Estimated by a model fitted to DFT

trigonal CaMg$_{2}$Sb$_{2}$(10$\bar{1}$1) with an α-Mg$_{3}$Sb$_{2}$(10$\bar{1}$1) overlayer by ML-r2SCAN+rVV10 → separation work 1.1 J m⁻²
defect chalcopyrite ZnIn$_{2}$Se$_{4}$(100) with a cubic SrTiO$_{3}$(110) overlayer by ML-r2SCAN+rVV10 → separation work 0.27 J m⁻²